Learned estimates of DFT results.

When rhombohedral Al2Cu3Se6 in R-3c, #167 is calculated with ML-DFT-HSE06, the estimated Eg is 0.00 eV.
We ran ML-DFT-HSE06 on FrCuH2 in R-3m and found that its estimated Eg is 2.53 eV.
When Na4Mg3CdH12 in P-1 is calculated with ML-DFT-HSE06, the estimated Eg is 3.49 eV.
We ran ML-DFT-HSE06 on hexagonal GeRb2Te4Zr in P-6m2, #187 and found that its estimated Eg is 0.94 eV.
We ran ML-DFT-HSE06 on hexagonal RbTe4Y3 in P6_3/mmc, #194 and found that its estimated Eg is 0.00 eV.
When Sn9Ge4S23 in P3 is calculated with ML-HSE06+D3, the estimated Eg is 1.41 eV.
We ran ML-DFT-HSE06 on Cd3Ga2Ge3O12 in Ia-3d and found that its estimated Eg is 3.71 eV.
We ran ML-DFT-HSE06 on RbAgOsCl6 in P63cm and found that its estimated Eg is 1.42 eV.
We ran ML-DFT-HSE06 on monoclinic Na3O5RbW in C2/m, #12 and found that its estimated Eg is 5.32 eV.
We ran ML-HSEsol on CsBaScMoO6 in F-43m and found that its estimated Eg is 2.97 eV.
We ran ML-DFT-HSE06 on trigonal BaBr6CaSn in P312, #149 and found that its estimated Eg is 4.13 eV.
We ran ML-DFT-HSE06 on monoclinic As2F25GeK3Sn6 in Pc, #7 and found that its estimated Eg is 4.14 eV.
When BaSrTeS in R3m is calculated with ML-HSE06+D3, the estimated Eg is 2.29 eV.
We ran ML-DFT-HSE06 on AgCoBi4Se8 in F-43m and found that its estimated Eg is 0.52 eV.
We ran ML-DFT-HSE06 on monoclinic Ag2BiSe4Y in P2/m, #10 and found that its estimated Eg is 0.96 eV.
When monoclinic S3SbY in P2_1/c, #14 is calculated with ML-DD-r2SCANH with spin-orbit coupling, the estimated Eg is 2.37 eV.